Estimates from a network trained on simulations for possibly hypothetical materials (not first-principles results)

Task: estimate the ML-r2SCAN+rVV10 shifted to the HSE06 gap result for RaSr2P2 (#164).
Answer: direct absorption onset at α = 1 μm⁻¹ 2.3 eV

Task: estimate the ML-r2SCAN result for Ti2FeGe2 (C2/m).
Answer: ħω_p (max) 2.1 eV